However they are worded, all statements below give machine-learned estimates of the named method's results, not calculations or measurements. Some random noise has been added.

The value we adopt for the ML-predicted r2SCAN relaxed separation work of Ni(111)/monoclinic tungsten trioxide-type WO3(010) with 13.5 O atoms per square nanometre between film and substrate (remark: not checked against measurements) is 0.2 J/m2.
For the interfacial work of separation (both surfaces relaxed, impurity retained by the one that binds it more strongly) for an overlayer of Sb(0001) on CoSi2(111) (fluorite structure) with F at a coverage of 0.86 ML at the buried interface (remark: not checked against measurements), the ML-predicted r2SCAN value is 0.1 J/m2.
The ML-predicted r2SCAN value of the relaxed interfacial work of separation for α-silicon nitride-type Si3N4(0001) covered first with 7.7 H atoms per square nanometre and then with Ir(111) (remark: not checked against measurements) is 0.8 J/m2.
ML-predicted HSE06 overall cluster binding energy (all species neutral, positive when more stable than the fully separated parts) for a vacancy decorated with one B and one Sn on adjacent substitutional sites in Ge (Fd-3m): 1.19 eV.
The ML-predicted HSE06 prediction for the binding energy (energy released when two neutral defects form a neutral pair) of the nearest-neighbour configuration of substitutional Ta on the Si site and the Ni-on-Si substitution in SiGe, ordered as zinc blende (the real alloy is random) is about 2.0 eV.
As for the In(101)/La-ended X1 oxyorthosilicate-type La2SiO5(010) boundary decorated with 5.7 atoms of O per square nanometre (remark: not checked against measurements), the relaxed separation work with ML-predicted r2SCAN comes out at 0.8 J/m².
The binding energy (separated minus paired, all defects neutral) that ML-predicted HSE06 assigns to one C atom in an interstitial position immediately neighbouring the Ge_Mo substitutional defect in bulk 2H-MoS2 is 2.4 eV.
The value we adopt for the ML-predicted HSE06 binding energy (drop in energy from two distant neutral defects to one neutral pair) of a single Si atom replacing Te in the first coordination shell of one Mn atom in place of a host Cd atom in CdTe is 2.0 eV.
The ML-predicted HSE06 result for the binding energy (neutral pair relative to its separate neutral parts, positive if bound) of the Co_i defect as a nearest neighbour of the C_i defect in BN (F-43m) is 4.7 eV.
In the ML-predicted r2SCAN+rVV10 description of an interface holding Mg at a coverage of 2/3 ML between Rh(001) and LiNbO3(11-20) (lithium niobate structure) (remark: this method failed a lab check: a work of adhesion's change between two substrates), the film-substrate work of separation (including relaxation, with the impurity remaining on the surface where it is more stable) is 2.0 J/m².
According to ML-predicted r2SCAN, the relaxed interfacial work of separation for the interface between Ir(111) and rutile-type OsO2(110) containing a sheet density of 5.0e14 H atoms per cm² (remark: not checked against measurements) equals 1.0 J/m2.
Within ML-predicted HSE06, the defect-defect binding energy for the Zr_i defect as a nearest neighbour of the Sb_Te substitutional defect in CdTe (remark: all defects neutral) comes to about 2.27 eV.
The ML-predicted HSE06 pair stabilization energy (energy saved by combining two neutral defects into a neutral complex) for the Au interstitial as a nearest neighbour of Sb on the Ge sublattice in Ge is 0.9 eV.
Density functional theory with ML-predicted HSE06 puts the pairwise binding energy for the 1NN complex of a single Au adatom with the Se_Mo substitutional defect in monolayer MoTe2 (remark: all defects neutral) at about 1.51 eV.
Checked the ML-predicted r2SCAN+rVV10 relaxed work of separation (cost per unit area of detaching the film, with the impurity on the more favourable face) for a layer of Au(001) on a substrate of tugarinovite-type MoO2(010) with 0.60 ML of H sandwiched between them (remark: this method has passed no lab check, and failed one on pairs that react) and got about 0.6 J/m2.
Property: best-site segregation energy; system: As occupying one Si site at the plane of contact between Pd and SiGe(110) (remark: an idealized interface); ML-predicted r2SCAN value: about -0.5 eV.
The value we adopt for the ML-predicted HSE06 binding energy of the B_i defect directly beside vanadium at a site normally held by W in bulk 2H-WSe2 (remark: all defects neutral) is 1.3 eV.
